Machine-learning estimates for materials that may not exist (not simulated directly).

ML-r2SCAN meta-GGA run on Al3Ga on amorphous ZrO2 (remark: a learned potential made the glass) finished: rigid work of separation = 1.99 J m-2
ML-r2SCAN meta-GGA run on crystalline Mo3TaN4/a-HfSiO4 gate stack (remark: a learned potential made the glass) finished: rigid work of separation = 1.28 J m-2